Ta4Al7Co9GePt3 (R-3m) by ML-PBEsol -> G-modulus 88 GPa